# Machine-learning estimates

With ML-r2SCAN+rVV10, we obtain for the (10-14) surface of Ba2Ni2Zn (space group R-3m) a work function of 2.59 eV.

With ML-r2SCAN, we obtain for the (001) surface of Ni3Pt2Rh (space group P2/m) a work function of 5.08 eV.

With ML-r2SCAN, we obtain for the (001) surface of Al12MnNa3Ta2U2 (space group P42/n) a work function of 2.84 eV.

With ML-r2SCAN, we obtain for the (111) surface of Ti5GeSi2 (space group Cmcm) a work function of 3.94 eV.